| Compound | Method | Remark | Result |
|---|---|---|---|
| amorphous As82Sr18 oxynitride with 17% N | ML-r2SCAN | a learned potential made the glass | estimated gap with tail states 2.7 eV |
| amorphous S₀.₃₅Se₀.₃₃As₀.₂₆Ga₀.₀₆ | ML-r2SCAN+D3 | a learned potential made the glass | estimated gap without tail states 1.7 eV |
| amorphous Si61Mg31Ti8 oxide | ML-HSE06 | a learned potential made the glass | estimated gap with tail states 4.6 eV |
| amorphous Te₀.₆₇Ga₀.₂₅As₀.₀₈ | ML-r2SCAN+D3 | a learned potential made the glass | estimated gap without tail states 1.0 eV |